Surrogate-model predictions

cubic lanthanum(110) on top of calcium pyrotantalate (110) by ML-estimated r²SCAN+rVV10 (remark: this method failed a lab check: work of separation) -> work of separation 1.77 J/m²
P63/mmc Ti(0001) on P-62m Pd2Si(0001) by ML-estimated r²SCAN+rVV10 -> work of separation 4.15 J/m²
PtCoO2(01-12) on top of FeNi3(110) by ML-estimated r²SCAN+rVV10 -> work of separation 3.01 J/m²
tantalum nitride (10-10) [P-62m] on top of Mg3Nb6O11(0001) by ML-estimated r²SCAN+rVV10 (remark: this method failed a lab check: work of separation) -> work of separation 2.83 J/m²
Zr5Ge3(10-10) on top of niobium carbide (100) by ML-estimated r²SCAN+rVV10 -> work of separation 3.28 J/m²
osmium(0001) on top of RbTbSe2(10-11) by ML-estimated r²SCAN+rVV10 (remark: this method failed a lab check: work of separation) -> work of separation 1.09 J/m²
LaCuO3(11-20) on top of cadmium(0001) by ML-estimated r²SCAN+rVV10 -> work of separation 1.44 J/m²
potassium sulfide (111) on top of AlGaN2(010) [wurtzite (10-10)] by ML-estimated r²SCAN+rVV10 -> work of separation 0.69 J/m²
Cu2SnTe3(010) on top of nickel oxide (100) by ML-estimated r²SCAN+rVV10 (remark: this method failed a lab check: work of separation) -> work of separation 0.64 J/m²
titanium aluminide (110) on top of Sr2Ru3O10(10-1) by ML-estimated r²SCAN+rVV10 -> work of separation 5.51 J/m²
Nb5Se4(100) on top of lanthanum oxysulfide (0001) by ML-estimated r²SCAN+rVV10 (remark: this method failed a lab check: work of separation) -> work of separation 0.5 J/m²
ruthenium(0001) on top of lithium(110) by ML-estimated r²SCAN+rVV10 -> work of separation 2.42 J/m²
niobium(110) on top of copper zinc germanium sulfide (110) by ML-estimated r²SCAN+rVV10 (remark: this method failed a lab check: work of separation) -> work of separation 2.03 J/m²
Pm-3m SrHg(110) on Im-3m Li(110) by ML-estimated r²SCAN+rVV10 -> work of separation 1.03 J/m²
monoclinic molybdenum dioxide (10-1) on top of dimolybdenum boride (101) by ML-estimated r²SCAN+rVV10 -> work of separation 2.93 J/m²
tantalum diantimonide (20-1) on top of molybdenum diboride (01-12) by ML-estimated r²SCAN+rVV10 -> work of separation 2.02 J/m²